Surrogate-model predictions

Formula, Theory, Remark, Result
Im-3m Fe(110) on Pn-3m Cu2O(111), ML-r2SCAN+rVV10, this method failed a lab check: work of separation, interface separation energy 2.41 J/m^2
Fm-3m Co(111) on Fddd RuGa2(111), ML-r2SCAN+rVV10, this method failed a lab check: work of separation, interface separation energy 2.81 J/m^2
trigonal Sc2C(0001)/cubic ZnS(100), ML-r2SCAN+rVV10, this method failed a lab check: work of separation, interface separation energy 2.33 J/m^2
fcc Rh(110)/orthorhombic Cr3C2(001), ML-r2SCAN+rVV10, -, interface separation energy 5.28 J/m^2
Al(111) in contact with W2B(101), ML-r2SCAN+rVV10, "this method has passed no lab check, and failed one on pairs that react", work of interfacial separation per unit area 3.95 J/m^2
P43212 Y2Ge2O7(001) on R-3m KLaTe2(10-14), ML-r2SCAN+rVV10, -, interface separation energy 0.92 J/m^2
orthorhombic NiSi(011)/tetragonal Mn2Au(103), ML-r2SCAN+rVV10, -, interface separation energy 2.82 J/m^2
Pb(001) in contact with W2C(111), ML-r2SCAN+rVV10, "this method has passed no lab check, and failed one on pairs that react", work of interfacial separation per unit area 2.02 J/m^2
orthorhombic KNbO3(100)/chalcopyrite CaGeN2(001), ML-r2SCAN+rVV10, -, interface separation energy 1.15 J/m^2
hexagonal LaGa2(10-12)/hexagonal TaB2(10-11), ML-r2SCAN+rVV10, -, interface separation energy 2 J/m^2
rhombohedral Y2C(0001)/β-Ta2N(0001), ML-r2SCAN+rVV10, -, interface separation energy 3.54 J/m^2
L12 ThRh3(100)/cubic FeNi3(110), ML-r2SCAN+rVV10, -, interface separation energy 4.75 J/m^2